According to ML-DFT (r2SCAN), V3B2 on AlGaN2(000-1) has an interface energy of 1.7 J/m².